Properties predicted by machine learning for real and hypothetical materials (not calculations):

When I4/mmm NbPd3(001) on top of Pnnm InS(010) is calculated with ML-r²SCAN+rVV10 with HSE06 band edges (remark: this method failed a lab check), the electron injection barrier is 0.77 eV.

We ran ML-r²SCAN+rVV10 with HSE06 band edges on Pm-3m MgPd(110) on top of P-4m2 AlGaAs2(100) [zincblende (110)], fit 3 (remark: this method failed a lab check) and found that its electron injection barrier is 0.90 eV.

When P4/mmm TiAl(001) on top of Pmn2_1 Cu3PSe4(110) is calculated with ML-r²SCAN+rVV10 with HSE06 band edges (remark: this method failed a lab check), the electron injection barrier is 0.61 eV.

When I41md NbAs(103) on P-4m2 InGaSb2(112) [zincblende (110)] is calculated with ML-r²SCAN+rVV10 with HSE06 band edges (remark: this method failed a lab check), the electron injection barrier is 0.02 eV.

We ran ML-r²SCAN+rVV10 with HSE06 band edges on Pm-3n Mo3Ga(100) on top of F-43m ScNiBi(100) (remark: this method failed a lab check) and found that its electron injection barrier is 0.31 eV.

When P-3m1 Sb2Te(0001) on Imma Ca3GeO(110) is calculated with ML-r²SCAN+rVV10 with HSE06 band edges (remark: this method failed a lab check), the electron injection barrier is 0.72 eV.

When Fm-3m ScAs(100) on top of Cmcm BaZnOS(010) is calculated with ML-r²SCAN+rVV10 with HSE06 band edges (remark: this method failed a lab check), the electron injection barrier is 0.98 eV.

We ran ML-r²SCAN+rVV10 with HSE06 band edges on Pm-3m RuAl(100) on top of Fm-3m Mg2Ge(111) (remark: this method failed a lab check) and found that its electron injection barrier is -0.01 eV.

When P6/mmm YGa2(0001) on top of Cm B4C(010) is calculated with ML-r²SCAN+rVV10 with HSE06 band edges (remark: this method failed a lab check), the electron injection barrier is 2.15 eV.

We ran ML-r²SCAN+rVV10 with HSE06 band edges on Fm-3m Au(111) on P4/nmm LaCuOS(001) (remark: this method failed a lab check) and found that its electron injection barrier is 2.30 eV.

When Im-3m Fe(111) on top of Pm-3m SrZrO3(100) is calculated with ML-r²SCAN+rVV10 with HSE06 band edges (remark: this method failed a lab check), the electron injection barrier is 1.69 eV.

When P4/mbm Hf3Si2(100) on top of P4_2/nmc ZrO2(001), fit 2 is calculated with ML-r²SCAN+rVV10 with HSE06 band edges (remark: this method failed a lab check), the electron injection barrier is 0.99 eV.